Estimates, from a fitted model

Columns: ML-estimated band gap energy [electron volts]; ML-estimated Debye temperature Θ_D [K]; ML-estimated rigidity modulus [GPa]
Sr2.95Co0.05MoO6: 2.1, 405, 51
trigonal Re3S7F7 (P31c): 1.7, 214, 16.7
NiC2(SAs)2: 1.4, 223, 15.8
Ba2SmNdTe5: 1.3, 175, 19.9
BrAg(PS3)2: 2.2, 190, 9.4
MnBi2CuO6: 1.4, 306, 43.6
Y2Fe2O5: 2.3, 423, 56
CoIn2O4 (cobalt indate): 2.3, 421, 60
Na3.8H0.2CdN2: 1.5, 329, 23.0
PO3: 7.4, 372, 18.5
In0.09Ga0.91N: 2.9, 591, 106
Cs3Ta2SiSe11: 1.6, 138, 8.6
P63/mmc Eu2CdSb2: 0.53, 189, 24.3
cubic Mg2Ti0.85Si0.15O4 (Fd-3m): 4.3, 757, 90
YbCrS3: 1.0, 332, 43.6
Ag2Mn4O11W2: 2.6, 337, 43.2
Ge2Te4Sb2Se0.9S0.1: 0.61, 187, 19.6
Li2MgSi2S6: 4.1, 361, 21.9
La2PrCu2RhO8: 1.3, 397, 63
Ca2ZnS3: 3.5, 353, 31.9
AgGa2AsSe2: 1.3, 239, 25.0
Eu0.33Y0.67H3: 2.1, 446, 44.2
LaSeO: 1.7, 288, 36.1
Li2SrGe0.7Sn0.3S4: 3.4, 312, 22.5
Pr6Se4N3Cl: 1.9, 247, 33.4
hexagonal Zn3AsSe4Cl (P63mc): 2.3, 219, 17.6
Ni0.4Cu0.6O: 1.5, 419, 57
Ba2Ce4Ge2MoO14: 2.5, 362, 46.5
Dy3Ta7Pd2S24: 0.9, 249, 31.6
SbAl2O4: 3.8, 460, 47.6
Li2CuTiO4: 2.2, 572, 64
Cs1.8Rb0.2SnI5Cl: 1.4, 100, 4.99